Machine-learning estimates for known or invented materials (not simulated directly):

ML-DD-RSH-CAM predicts that antisite copper on the zinc sublattice (CuZn) in CuZn<sub>2</sub>InS<sub>4</sub> (space group I-42m) (remark: further charges may be stable) has an acceptor level (-1/0) above E<sub>v</sub> of 1.68 eV.

ML-r²SCAN+rVV10 with HSE06 band edges gives N on Se's site in CsAs2Se3 (space group Pnma) (remark: further charges may be stable) an acceptor level (-1/0) above E<sub>v</sub> of 0.63 eV.

ML-r²SCAN with HSE06 band edges gives carbon replacing nitrogen (CN) in Li<sub>8</sub>N<sub>2</sub>Se (space group I4<sub>1</sub>md) (remark: further charges may be stable) an acceptor level (-1/0) above E<sub>v</sub> of 2.10 eV.

ML-r²SCAN with HSE06 band edges gives C on Sb's site in CaAgSb (space group Pnma) (remark: further charges may be stable) an acceptor level (-1/0) above E<sub>v</sub> of 0.00 eV.

ML-r²SCAN+rVV10 with HSE06 band edges predicts that sulfur replacing arsenic (SAs) in cadmium silicon diarsenide (space group Pca2<sub>1</sub>) (remark: further charges may be stable) has an acceptor level (-1/0) above E<sub>v</sub> of 1.41 eV.

ML-HSE06 hybrid DFT gives P on Mg's site in Mg4P2O9 (space group P-3c1) (remark: further charges may be stable) an acceptor level (-1/0) above E<sub>v</sub> of 5.52 eV.

ML-r²SCAN with HSE06 band edges gives germanium replacing arsenic (GeAs) in SrGa<sub>2</sub>As<sub>2</sub> (space group P2/m) (remark: further charges may be stable) an acceptor level (-1/0) above E<sub>v</sub> of 0.00 eV.

ML-HSE06 hybrid DFT gives germanium replacing arsenic (GeAs) in Ca<sub>6</sub>Sb<sub>2</sub>AsP (space group P2<sub>1</sub>/c) (remark: further charges may be stable) an acceptor level (-1/0) above E<sub>v</sub> of 0.73 eV.

ML-HSE06 hybrid DFT predicts that interstitial F in Cs3H3C6Br2ClF3 (space group P21) (remark: further charges may be stable) has an acceptor level (-1/0) above E<sub>v</sub> of 1.75 eV.

ML-DD-RSH-CAM gives an oxygen-site vacancy (VO) in CaAs<sub>2</sub>PdO<sub>8</sub> (space group P-4) (remark: further charges may be stable) an acceptor level (-1/0) above E<sub>v</sub> of 3.41 eV.

ML-r²SCAN+rVV10 with HSE06 band edges predicts that nitrogen replacing arsenic (NAs) in Sb<sub>3</sub>AsTe<sub>6</sub> (space group I-4m2) (remark: further charges may be stable) has an acceptor level (-1/0) above E<sub>v</sub> of 0.14 eV.

ML-DD-RSH-CAM predicts that a phosphorus-site vacancy (VP) in RhPTe (space group P2<sub>1</sub>3) (remark: further charges may be stable) has an acceptor level (-1/0) above E<sub>v</sub> of 0.82 eV.

ML-r²SCAN+rVV10 with HSE06 band edges predicts that lithium replacing magnesium (LiMg) in CaMg<sub>2</sub>Bi<sub>2</sub> (space group P-3m1) (remark: further charges may be stable) has an acceptor level (-1/0) above E<sub>v</sub> of 0.01 eV.

ML-r²SCAN with HSE06 band edges predicts that C on N's site in Zr2N2Se (space group P63/mmc) (remark: further charges may be stable) has an acceptor level (-1/0) above E<sub>v</sub> of 0.26 eV.

ML-HSE06 hybrid DFT gives nitrogen replacing sulfur (NS) in Ag<sub>2</sub>CdSnSeS<sub>3</sub> (space group Cm) (remark: further charges may be stable) an acceptor level (-1/0) above E<sub>v</sub> of 0.57 eV.

ML-r²SCAN+rVV10 with HSE06 band edges predicts that nitrogen replacing selenium (NSe) in Rb<sub>2</sub>Pd<sub>3</sub>Se<sub>4</sub> (space group Fddd) (remark: further charges may be stable) has an acceptor level (-1/0) above E<sub>v</sub> of 1.08 eV.

ML-r²SCAN with HSE06 band edges gives lithium replacing cadmium (LiCd) in cadmium orthoarsenate (space group P2<sub>1</sub>/c) (remark: further charges may be stable) an acceptor level (-1/0) above E<sub>v</sub> of 1.18 eV.

ML-HSE06 hybrid DFT predicts that a ruthenium-site vacancy (VRu) in RuZn<sub>2</sub>BaS<sub>4</sub> (space group I-42m) (remark: further charges may be stable) has an acceptor level (-1/0) above E<sub>v</sub> of 0.58 eV.

ML-r²SCAN with HSE06 band edges predicts that an oxygen-site vacancy (VO) in tungstia (space group R-3c) (remark: further charges may be stable) has an acceptor level (-1/0) above E<sub>v</sub> of 2.32 eV.

ML-HSE06 hybrid DFT predicts that nitrogen replacing oxygen (NO) in lutetium orthoniobate (space group C2/c) (remark: further charges may be stable) has an acceptor level (-1/0) above E<sub>v</sub> of 1.85 eV.

ML-HSE06 hybrid DFT gives nitrogen replacing sulfur (NS) in silicon(IV) sulfide (space group I-42d) (remark: further charges may be stable) an acceptor level (-1/0) above E<sub>v</sub> of 1.02 eV.

ML-HSE06 hybrid DFT predicts that Ce on the La site in La3CuSnSe7 (space group P6_3) (remark: further charges may be stable) has an acceptor level (-1/0) above E<sub>v</sub> of 1.28 eV.

ML-HSE06 hybrid DFT gives lead replacing sulfur (PbS) in Ca<sub>3</sub>SeS<sub>2</sub> (space group P-3m1) (remark: further charges may be stable) an acceptor level (-1/0) above E<sub>v</sub> of 2.07 eV.

ML-HSE06 hybrid DFT predicts that a nitrogen-site vacancy (VN) in GaAl<sub>7</sub>N<sub>8</sub> (space group Cm) (remark: further charges may be stable) has an acceptor level (-1/0) above E<sub>v</sub> of 4.57 eV.

ML-HSE06 hybrid DFT gives Zn on Y's site in Y2O3 (space group Ia-3) (remark: further charges may be stable) an acceptor level (-1/0) above E<sub>v</sub> of 0.99 eV.

ML-r²SCAN with HSE06 band edges gives Ti on Nb's site in KNaLaNbO5 (space group P4/nmm) (remark: further charges may be stable) an acceptor level (-1/0) above E<sub>v</sub> of 1.31 eV.

ML-HSE06 hybrid DFT predicts that nitrogen replacing oxygen (NO) in triclinic CaSi<sub>2</sub>O<sub>5</sub> (remark: further charges may be stable) has an acceptor level (-1/0) above E<sub>v</sub> of 2.16 eV.

ML-DD-RSH-CAM gives Li on Mg's site in Mg2Ge (space group Fm-3m) (remark: further charges may be stable) an acceptor level (-1/0) above E<sub>v</sub> of 0.01 eV.

ML-DD-RSH-CAM gives a native oxygen interstitial (O<sub>i</sub>) in YBS<sub>3</sub>O<sub>12</sub> (space group C2/c) (remark: further charges may be stable) an acceptor level (-1/0) above E<sub>v</sub> of 5.74 eV.

ML-HSE06 hybrid DFT predicts that a native oxygen interstitial (O<sub>i</sub>) in Sr<sub>2</sub>InTaO<sub>6</sub> (space group Fm-3m) (remark: further charges may be stable) has an acceptor level (-1/0) above E<sub>v</sub> of 2.60 eV.

ML-HSE06 hybrid DFT gives Al on Zr's site in SrZr(PO4)2 (space group P-1) (remark: further charges may be stable) an acceptor level (-1/0) above E<sub>v</sub> of 1.05 eV.

ML-r²SCAN with HSE06 band edges predicts that a hydrogen interstitial (H<sub>i</sub>) in TlCd(NO<sub>2</sub>)<sub>3</sub> (space group R3) (remark: further charges may be stable) has an acceptor level (-1/0) above E<sub>v</sub> of 2.51 eV.